# Machine-learning estimates for possibly hypothetical materials (not calculations)

ML-r2SCAN+SOC predicts that Hf3TeP2S10 [P1] has a conduction-band spin splitting of 3 meV.

ML-r2SCAN predicts that CoIrPt2 [P21/m] has a C44 of 111 GPa.